compound & space group & functional & remark & result \\
\hline
TiTe3O8 & Ia-3 & ML-r2SCAN & - & conduction-band effective mass 2.36 m0 \\
glassy Te0.4Ge0.27P0.21Se0.12 & - & ML-r2SCAN+rVV10 & a learned potential made the glass & energy of formation 0.07 eV per atom \\
TaN(11-20) [P-62m]/Rb2PtS2(001) [Immm] interface & - & ML-r2SCAN+rVV10 & this method failed a lab check & work of separation (WoS) 0.70 J m⁻² \\
Cu(001) on top of Al2SiO5(001) & - & ML-r2SCAN+rVV10 with HSE06 band edges & - & n-type Schottky barrier 3.48 eV \\
YCI bilayer & - & ML-r2SCAN+rVV10 & this method failed a lab check & reversible work of separation per unit interface area 0.238 J m⁻² \\
ScSn3Ag & C2/m, #12 & ML-r2SCAN & - & intraband plasma frequency 3.90 eV \\
Mo(110) [Im-3m]/V(110) [Im-3m] interface, lattice match 4 & - & ML-r2SCAN+rVV10 & this method failed a lab check & work of separation (WoS) 6.00 J m⁻² \\
Ni2In3/c-BN(110) contact & - & ML-r2SCAN with HSE06 band edges & this method failed a lab check & n-type Schottky barrier 2.40 eV \\
K3Mn2Cd4Cl15 & P-1, #2 & ML-r2SCAN+rVV10 & - & shear elastic modulus 10.8 GPa \\
K2CaSnS4 & I-42m, #121 & ML-r2SCAN+rVV10 & - & effective mass of holes 1.84 m0 \\
(211)-oriented Rh3CoO surface & Pm-3m, #221 & ML-r2SCAN & - & γ_surf 1.65 J m⁻² \\
Sc2ZnSn & Pmc21 & ML-r2SCAN & - & E_form -0.54 eV per atom \\